Output of a DFT surrogate (not calculations)

Y3NiSn7 (space group Fmmm) by ML-DFT-r2SCAN => compression modulus 69 GPa
Rb2NaVSe4 (space group Fddd) by ML-r²SCAN+rVV10 => compression modulus 17.8 GPa
Y6Zn8C4S3N4 (space group C2/m) by ML-DFT-r2SCAN => compression modulus 114 GPa
Zr2NiSi2 (space group P4/mbm) by ML-DFT-r2SCAN => compression modulus 158 GPa
La2Tl3Sn (space group P4/mbm) by ML-DFT-r2SCAN => compression modulus 51.5 GPa
LaHf11Si24 (space group C2) by ML-DFT-r2SCAN => compression modulus 134 GPa
Ba4Ga2In (space group R-3m) by ML-DFT-r2SCAN => compression modulus 19.6 GPa
thallium trichlorostannate (space group Pm-3m) by ML-DFT-r2SCAN => compression modulus 27.6 GPa